Estimates, from a fitted model

For each compound: ML-estimated volume per atom [Å³]; ML-estimated formation enthalpy [eV per atom]
Nd3Th2Al3In3Hg6 24.2 -0.54
Y2.9Th0.1Fe5O12 11.90 -2.60
AmH2BrO2 (P2_1/m, No. 11) 13.54 -2.08
PoMg 35.5 -0.77
Cs3U3PS9 29.0 -1.62